Approximate values from a learned model for known or invented materials.

compound; space group; system; method; remark; result
PbCl2; Pnma; interstitial Be; an ML model of the study of a defect (r2SCAN+rVV10, against HSE06's band edges); further charges may be stable; ΔHf of the defect at EF = E_VBM + Eg/2 in its most favorable growth limit 0.68 eV
S (sulfur); P-3m1; point defect S_{i}, at the chemical potential limit most favorable to the defect; ML-r2SCAN+rVV10 with HSE06 band edges; further charges may be stable; formation energy ΔEf with the Fermi level at the center of the bandgap 0.83 eV
SnGe7Te8; R3m; N on Te's site, in the growth that favours it most; ML-r2SCAN+rVV10 with HSE06 band edges; further charges may be stable; formation energy ΔEf with the Fermi level at the center of the bandgap 2.09 eV
Ge3Ir2S3; R-3; point defect Ge_{i}, at the chemical potential limit most favorable to the defect; ML-r2SCAN+rVV10 with HSE06 band edges; further charges may be stable; formation energy ΔEf with the Fermi level at the center of the bandgap 3.46 eV
Cs2PoO3; P321; point defect H_{i}; an ML model of the study of a defect (r2SCAN, against HSE06's band edges); further charges may be stable; ΔHf of the defect at EF = E_VBM + Eg/2 in its most favorable growth limit 0.74 eV
CdZrV2O8; I-4m2; point defect In_{Cd}, at the chemical potential limit most favorable to the defect; ML-r2SCAN with HSE06 band edges; further charges may be stable; formation energy ΔEf with the Fermi level at the center of the bandgap -0.81 eV
Sn3GeO8; Immm; point defect Cl_{i}; an ML model of the study of a defect (r2SCAN, against HSE06's band edges); further charges may be stable; ΔHf of the defect at EF = E_VBM + Eg/2 in its most favorable growth limit 6.13 eV
Mg2SiO4 (magnesium orthosilicate); I4/mmm; point defect V_{Si}, at the chemical potential limit most favorable to the defect; ML-r2SCAN with HSE06 band edges; further charges may be stable; formation energy ΔEf with the Fermi level at the center of the bandgap 0.86 eV
Al2Te2Se; R-3m; point defect Li_{i}; an ML model of the study of a defect (r2SCAN+rVV10, against HSE06's band edges); further charges may be stable; ΔHf of the defect at EF = E_VBM + Eg/2 in its most favorable growth limit 0.04 eV
In3AlP4; P-43m; point defect Cu_{Al}; an ML model of the study of a defect (r2SCAN, against HSE06's band edges); further charges may be stable; ΔHf of the defect at EF = E_VBM + Eg/2 in its most favorable growth limit 1.32 eV
Ti2Ir2SnS; I-42d; point defect Mg_{Ir}, at the chemical potential limit most favorable to the defect; ML-r2SCAN with HSE06 band edges; further charges may be stable; formation energy ΔEf with the Fermi level at the center of the bandgap 2.70 eV
ZrSn4GeO12; P4/mmm; interstitial O, in the growth that favours it most; ML-r2SCAN with HSE06 band edges; further charges may be stable; formation energy ΔEf with the Fermi level at the center of the bandgap 3.46 eV
LaBiOS2; P4/nmm; point defect H_{i}; an ML model of the study of a defect (r2SCAN+rVV10, against HSE06's band edges); further charges may be stable; ΔHf of the defect at EF = E_VBM + Eg/2 in its most favorable growth limit 0.23 eV
CaTiSiO5; C2/c; Ti on Ca's site, in the growth that favours it most; ML-r2SCAN with HSE06 band edges; further charges may be stable; formation energy ΔEf with the Fermi level at the center of the bandgap -1.63 eV
GaSnSbO6; Pnc2; interstitial Rh, in the growth that favours it most; ML-r2SCAN with HSE06 band edges; further charges may be stable; formation energy ΔEf with the Fermi level at the center of the bandgap 1.75 eV
U2Mn5Si2Hg2O18; Pm; point defect Na_{i}; an ML model of the study of a defect (r2SCAN, against HSE06's band edges); further charges may be stable; ΔHf of the defect at EF = E_VBM + Eg/2 in its most favorable growth limit 1.05 eV
CdZnTe2; Cm; point defect Sc_{Zn}, at the chemical potential limit most favorable to the defect; ML-r2SCAN+rVV10 with HSE06 band edges; further charges may be stable; formation energy ΔEf with the Fermi level at the center of the bandgap 0.92 eV
BaAgSb; P63/mmc; point defect Te_{Sb}, at the chemical potential limit most favorable to the defect; ML-r2SCAN+rVV10 with HSE06 band edges; further charges may be stable; formation energy ΔEf with the Fermi level at the center of the bandgap 1.27 eV
RbCuTe3; P-1; point defect Te_{Rb}, at the chemical potential limit most favorable to the defect; ML-r2SCAN+rVV10 with HSE06 band edges; further charges may be stable; formation energy ΔEf with the Fermi level at the center of the bandgap 0.90 eV
Ca5SeS4; C2/m; point defect Br_{S}, at the chemical potential limit most favorable to the defect; ML-r2SCAN with HSE06 band edges; further charges may be stable; formation energy ΔEf with the Fermi level at the center of the bandgap -1.23 eV
Cd2TeS; I-42d; point defect Te_{Cd}, at the chemical potential limit most favorable to the defect; ML-r2SCAN+rVV10 with HSE06 band edges; further charges may be stable; formation energy ΔEf with the Fermi level at the center of the bandgap 1.64 eV
CdSbP; C2; point defect Ni_{P}, at the chemical potential limit most favorable to the defect; ML-r2SCAN+rVV10 with HSE06 band edges; further charges may be stable; formation energy ΔEf with the Fermi level at the center of the bandgap 1.89 eV
Al2O3 (alumina); C2/m; point defect Cr_{i}; an ML model of the study of a defect (r2SCAN, against HSE06's band edges); further charges may be stable; ΔHf of the defect at EF = E_VBM + Eg/2 in its most favorable growth limit 3.49 eV